Machine-learning estimates for materials that may not exist

ML-DFT (r2SCAN) gives Rb₂Hg₂As₄RuAu₄ (space group Cm) a visible light transmission (VLT) through a 10 nm film of 32.2 %. ML-r2SCAN+rVV10 predicts that Fm-3m Ac(100) on P3121 Te(10-10), fit 2 has a shortest interatomic distance across the interface of 3.09 Å. ML-r2SCAN+rVV10 gives MgIn₂S₄(100) (Fd3̄m) covered by Ti(101̄0) (P6₃/mmc) an interface dipole of -1.19 eV. ML-r2SCAN+rVV10 gives La₈As₃Te₄O (space group R3̄m) a D(EF) with spin-orbit interaction of 0.410 per eV per atom. ML-DFT (r2SCAN) predicts that Ca₈Mg₃Zr₂Ru₂ (space group R3̄m) has an average interband contribution to Im(ε) in the 800–2500 nm range of 36.8. ML-DFT (r2SCAN) predicts that La₂NiSn₂ (space group P4/mbm) has a log-log slope of magnetic moment versus volume of 2.21. ML-DFT (r2SCAN) predicts that V4CSe5 (space group C2/m) has a formation enthalpy with spin-orbit coupling of -0.77 eV atom⁻¹. ML-r2SCAN+rVV10 shifted to the HSE06 gap predicts that La₂AlH₃₆S₁₅N₃ (space group P1̄) has a direct contribution to the absorption coefficient at 589 nm of 0.0 per μm. ML-DFT (r2SCAN) gives Ba₄PN (space group P2/m) a D(EF) with spin-orbit interaction of 0.409 per eV per atom. ML-r2SCAN with spin–orbit coupling gives SiB₂CS₂ (space group R3̄m) a conduction-band spin-splitting coefficient α of 0.0000 eV Å. ML-DFT (r2SCAN) gives Ba2Sn7SbCl2F19 (space group R3) (at 300 K) a 100 × κC/(κP + κC) of 53.1. ML-DFT (r2SCAN) predicts that Y₂MgGe₂ (space group P4/mbm) has a resistivity–mean free path product along the best axis of 27.7 ×10⁻¹⁶ Ω m².